Values estimated by a neural network for materials that may not exist (not first-principles results):

crystal, theory, remark, n-type Schottky barrier [eV]
"TiSi2(111) [Fddd] contact on SnSe(100) [Pnma], coincidence cell 2", ML-r2SCAN+rVV10 with HSE06 band edges, this method failed a lab check, 0.47
Ru(10-10) contact on InGaZnO4(11-20), ML-r2SCAN+rVV10 with HSE06 band edges, this method failed a lab check, 0.20
Ho(10-10) contact on HgCdTe2(100) [zincblende (110)], ML-r2SCAN+rVV10 with HSE06 band edges, this method failed a lab check; 4f levels left out, -0.44
"SrSn(010) contact on BaSnO3(110), coincidence cell 2", ML-r2SCAN+rVV10 with HSE06 band edges, this method failed a lab check, -0.59
I4/mmm MoSi2(001) on R-3m KErS2(10-14), ML-r2SCAN+rVV10 with HSE06 band edges, this method failed a lab check; 4f levels left out, 1.14
fcc Co(100) contact on NaInS2(10-14), ML-r2SCAN+rVV10 with HSE06 band edges, this method failed a lab check, 0.27
Al(110) contact on GeSb2Te4(0001), ML-r2SCAN+rVV10 with HSE06 band edges, this method failed a lab check, -0.13
"Pt(100) contact on SeO3(11-20) [R-3c], coincidence cell 2", ML-r2SCAN+rVV10 with HSE06 band edges, this method failed a lab check, 0.04
Mo2C(101) contact on cubic C(100), ML-r2SCAN+rVV10 with HSE06 band edges, this method failed a lab check, 4.21
CoPt(100) contact on MgO(100), ML-r2SCAN+rVV10 with HSE06 band edges, this method failed a lab check, 3.38
"Cu(100) contact on GaPO4(10-12), coincidence cell 3", ML-r2SCAN+rVV10 with HSE06 band edges, this method failed a lab check, 2.50
SrHg(110) contact on CaIn2P2(10-10), ML-r2SCAN+rVV10 with HSE06 band edges, this method failed a lab check, 1.23
TmMg(100) contact on In2S3(001), ML-r2SCAN+rVV10 with HSE06 band edges, this method failed a lab check; 4f levels left out, -0.03
Ti(0001) contact on LaGaO3(100), ML-r2SCAN+rVV10 with HSE06 band edges, this method failed a lab check, 1.22
Y2C(0001) contact on BAs(110), ML-r2SCAN+rVV10 with HSE06 band edges, this method failed a lab check, 1.35
LaRh(001) contact on As2Te3(001), ML-r2SCAN+rVV10 with HSE06 band edges, this method failed a lab check, 0.17
ScGe(010) contact on BaF2(111), ML-r2SCAN+rVV10 with HSE06 band edges, this method failed a lab check, 1.43
C2/m TaSb2(10-1) on Imma Zn2SnO4(100) [spinel (110)], ML-r2SCAN+rVV10 with HSE06 band edges, this method failed a lab check, 0.06
"SiTe2(01-11) contact on cubic ZnO(100), coincidence cell 2", ML-r2SCAN+rVV10 with HSE06 band edges, this method failed a lab check, 1.51
MgAg(110) contact on MoO3(100), ML-r2SCAN+rVV10 with HSE06 band edges, this method failed a lab check, 0.21
AuZn(100) contact on RuTe2(100), ML-r2SCAN+rVV10 with HSE06 band edges, this method failed a lab check, -0.36
NbAs(001) contact on CuAlSe2(110), ML-r2SCAN+rVV10 with HSE06 band edges, this method failed a lab check, 1.01
CuAl2(101) contact on ZnSiO3(100), ML-r2SCAN+rVV10 with HSE06 band edges, this method failed a lab check, 1.34
Pm-3m Pd3Sn(111) on P-3m1 La2O3(01-11), ML-r2SCAN+rVV10 with HSE06 band edges, this method failed a lab check, 2.76
Pm-3m ScPd3(100) on I-42m Cu2HgSiTe4(001), ML-r2SCAN+rVV10 with HSE06 band edges, this method failed a lab check, 0.34
P6/mmm TaB2(10-11) on R3c PrFeO3(11-20), ML-r2SCAN+rVV10 with HSE06 band edges, this method failed a lab check; 4f levels left out, 1.14
Co2Si(100) contact on cubic GaN(100), ML-r2SCAN+rVV10 with HSE06 band edges, this method failed a lab check, 1.23
Hf5Ge3(10-10) contact on MgF2(110), ML-r2SCAN+rVV10 with HSE06 band edges, this method failed a lab check, 2.02
Im-3m Ta(100) on Fm-3m SrSe(100), ML-r2SCAN+rVV10 with HSE06 band edges, this method failed a lab check, 0.18
Fm-3m TiN(100) on P-3m1 HfSe2(0001), ML-r2SCAN+rVV10 with HSE06 band edges, this method failed a lab check, 0.18
GdSb(100) contact on trigonal La2O3(0001), ML-r2SCAN+rVV10 with HSE06 band edges, this method failed a lab check; 4f levels left out, 1.75
Ag(110) contact on MgTa2O6(101), ML-r2SCAN+rVV10 with HSE06 band edges, this method failed a lab check, 0.65